Rough figures, taken from calculations and perturbed at random

With approximate DFT-HSE06, we obtain for the (N_i + As_N) complex in alpha-GaN (remark: As_N–N_i(+3) has rearranged away from the named sites) a binding energy of the complex (energy released on pairing) for (As_N–N_i)[+3] formed from As_N[+1] + N_i[+2] of 1.56 eV.
With approximate DFT-HSE06, we obtain for the (W_Hf + C_O) complex in ordered Hf0.5Zr0.5O2 (Pc, No. 7) (ordered alloy) a binding energy of the complex (energy released on pairing) for (C_O–W_Hf)[-1] formed from C_O[-2] + W_Hf[+1] of 2.15 eV.
Calculations on Zr on La's site next to a vacancy of La in hexagonal La2O3 (P-3m1) with approximate DFT-HSE06 (remark: a level of Zr_La(0) may be missing) yield a binding energy of the complex (energy released on pairing) for (Zr_La–V_La)[-3] formed from Zr_La[0] + V_La[-3] of 0.43 eV.
With approximate DFT-HSE06, we obtain for Be on Al's site next to Te on As's site in zinc-blende AlAs (F-43m) a binding energy of the complex (energy released on pairing) for (Be_Al–Te_As)[0] formed from Be_Al[-1] + Te_As[+1] of 0.55 eV.
With approximate DFT-HSE06, we obtain for F on C's site next to Ti on Si's site in 4H-SiC (P63mc) a binding energy of the complex (energy released on pairing) for Fermi energy at the valence band edge of 0.48 eV.
With approximate DFT-HSE06, we obtain for the (P_Se + Mo_W) complex in 2H-WSe2 a binding energy of the complex (energy released on pairing) for (Mo_W–P_Se)[0] formed from Mo_W[0] + P_Se[0] of 0 eV.
With approximate DFT-HSE06, we obtain for Al on Hf's site next to Ti on Hf's site in monoclinic HfO2 (P21/c) a binding energy of the complex (energy released on pairing) for Fermi energy at the conduction band edge of -0.39 eV.
Calculations on the (Mg_C + Ge_C) complex in C (Fd-3m, No. 227) with approximate DFT-HSE06 yield a binding energy of the complex (energy released on pairing) for (Ge_C–Mg_C)[-2] formed from Ge_C[0] + Mg_C[-2] of -1.64 eV.